Surrogate-model predictions

According to ML-predicted r2SCAN+rVV10, YPt2(111) [Fd-3m] deposited on aluminum(111) [Fm-3m] has a work of separation of 3.9 J/m².